# Output of a DFT surrogate for real and hypothetical materials

Calculations on a stack with a mixed oxide of beryllium (75%) and titanium (25%) between amorphous SiO2 and amorphous HfO2 with ML-r2SCAN meta-GGA (remark: a learned potential made the glass; this method failed a lab check; the HfO2 is largely crystalline) yield a ΔVth of 0.117 V.